Estimated by a model fitted to DFT

With surrogate r2SCAN, we obtain for the As interstitial in charge state 0 in SiC (3C) a migration energy of 1.79 eV.
With ML-r2SCAN, we obtain for the W interstitial with charge +1 in GeO2 (rutile) an activation energy for migration of 1.76 eV.